Estimated by a model fitted to DFT

At the ML-estimated HSE06 level, one F atom in an interstitial position as a nearest neighbour of interstitial Cr in Si-I (remark: shallow levels aren't counted) shows a transition level for +2/0 relative to the VBM of 0.24 eV.
According to ML-HSE06, W substituting for Al paired with a vacant O site in α-Al2O3 has a binding energy evaluated at the conduction band's bottom of 2.64 eV.
According to surrogate HSE06, B atom at an interstitial site in charge state +1 in AlN (wurtzite) has a hopping barrier for long-range diffusion of 1.35 eV.
According to ML-estimated HSE06, a nearest-neighbor pair of the Ga vacancy and a Li_Ga substitution in wurtzite GaN (P63mc) has a neutral-state association energy of 1.85 eV.